Surrogate-model predictions for possibly hypothetical materials

| compound | space group | method | result |
|---|---|---|---|
| Mn2Ti3VP6Se24 | P1, triclinic | ML-r2SCAN+U | largest spin moment within a sphere 4.31 μB |
| ScPd2Sn | Fm-3m | ML-r²SCAN | permittivity at 633 nm (ε2) 12.1 |